Machine-learning estimates, not calculations

- trigonal TiTe2(0001)/cubic TmMg(100): surrogate r²SCAN+rVV10 interfacial work of separation 1.95 J m-2
- fcc Cu(111)/rhombohedral Ga3PO7(11-20): surrogate r²SCAN+rVV10 (remark: this method failed a lab check: work of separation) interfacial work of separation 1.89 J m-2
- Fm-3m DyH2(110) on Im-3m Cr(111): surrogate r²SCAN+rVV10 interfacial work of separation 2.2 J m-2
- cubic HfN(100)/cubic RbCaF3(100): surrogate r²SCAN+rVV10 (remark: this method failed a lab check: work of separation) interfacial work of separation 1.49 J m-2
- cubic ScAs(100)/orthorhombic RuP2(101): surrogate r²SCAN+rVV10 (remark: this method failed a lab check: work of separation) interfacial work of separation 1.45 J m-2
- Mo2N(101)–Cu(001) interface: surrogate r²SCAN+rVV10 (remark: this method has passed no lab check, and failed one on pairs that react) interfacial work of separation 3.07 J m-2
- γ-Sr2GeSe4(010)/rhombohedral GeSb2Te4(0001): surrogate r²SCAN+rVV10 interfacial work of separation 0.31 J m-2
- rocksaline MgMoN2(10-10)/hexagonal ZnO(11-20): surrogate r²SCAN+rVV10 interfacial work of separation 1.13 J m-2
- Fm-3m ZrB12(110) on F-43m CdTe(110): surrogate r²SCAN+rVV10 (remark: this method failed a lab check: work of separation) interfacial work of separation 1.14 J m-2
- P-421c Pd4Se(100) on Fm-3m LiBr(100): surrogate r²SCAN+rVV10 (remark: this method failed a lab check: work of separation) interfacial work of separation 0.79 J m-2
- hexagonal Co(0001)/cubic CoSi2(110): surrogate r²SCAN+rVV10 interfacial work of separation 4.37 J m-2
- Cmcm CaTi2O4(010) on Pnma SrCaSn(100): surrogate r²SCAN+rVV10 (remark: this method failed a lab check: work of separation) interfacial work of separation 1.22 J m-2
- kagome CoSn(0001)/hexagonal AlN(10-10): surrogate r²SCAN+rVV10 (remark: this method failed a lab check: work of separation) interfacial work of separation 2.1 J m-2
- Pnma Ru2Si(010) on Fd-3m C(110): surrogate r²SCAN+rVV10 (remark: this method failed a lab check: work of separation) interfacial work of separation 4.46 J m-2
- cubic BaS(100)/tetragonal PbClF(001): surrogate r²SCAN+rVV10 interfacial work of separation 0.31 J m-2
- rhombohedral NaLuS2(10-14)/orthorhombic Bi2SiO5(100): surrogate r²SCAN+rVV10 interfacial work of separation 1.07 J m-2
- orthorhombic PdSi(101)/tetragonal CuAu(110): surrogate r²SCAN+rVV10 interfacial work of separation 2.66 J m-2
- Pm-3n Nb3Au(110) on Ia-3 In2O3(110): surrogate r²SCAN+rVV10 (remark: this method failed a lab check: work of separation) interfacial work of separation 3.78 J m-2
- cubic YPt3(111)/rhombohedral CaSnF6(11-20): surrogate r²SCAN+rVV10 (remark: this method failed a lab check: work of separation) interfacial work of separation 1.32 J m-2
- orthorhombic NiGe(001)/rhombohedral Ba2NF(0001): surrogate r²SCAN+rVV10 (remark: this method failed a lab check: work of separation) interfacial work of separation 0.78 J m-2
- tetragonal BaS3(001)/cubic RbCaF3(100): surrogate r²SCAN+rVV10 interfacial work of separation 0.35 J m-2
- hexagonal YB2(10-11)/hexagonal BaAgP(10-10): surrogate r²SCAN+rVV10 (remark: this method failed a lab check: work of separation) interfacial work of separation 1.15 J m-2
- hexagonal Nb2GaC(0001)/tetragonal La2O2Te(103): surrogate r²SCAN+rVV10 (remark: this method failed a lab check: work of separation) interfacial work of separation 1.94 J m-2
- Pm-3m VIr3(100) on I-4 ZnAl2Te4(100): surrogate r²SCAN+rVV10 (remark: this method failed a lab check: work of separation) interfacial work of separation 2.49 J m-2
- Cmcm FeAl6(001) on P4/mmm NbRu(101): surrogate r²SCAN+rVV10 interfacial work of separation 3.73 J m-2
- fluorite-type NiSi2(111)/cubic K2SnCl6(110): surrogate r²SCAN+rVV10 (remark: this method failed a lab check: work of separation) interfacial work of separation 0.34 J m-2
- Ta-terminated Ta2B(001)–Cd(0001) interface: surrogate r²SCAN+rVV10 (remark: this method has passed no lab check, and failed one on pairs that react) interfacial work of separation 2.6 J m-2
- orthorhombic As2O5(100)/rock-salt LiI(100): surrogate r²SCAN+rVV10 interfacial work of separation 1.29 J m-2
- orthorhombic ScGe2(010)/cubic ScS(100): surrogate r²SCAN+rVV10 interfacial work of separation 2.21 J m-2
- Pm-3n Cr3Si(110) on F-43m GaAs(110): surrogate r²SCAN+rVV10 (remark: this method failed a lab check: work of separation) interfacial work of separation 3.32 J m-2
- Pm-3n Mo3Ga(110) on P6/mmm YSi2(11-20): surrogate r²SCAN+rVV10 interfacial work of separation 3.94 J m-2
- monoclinic TaAs2(10-1)/trigonal MgBr2(0001): surrogate r²SCAN+rVV10 (remark: this method failed a lab check: work of separation) interfacial work of separation 0.21 J m-2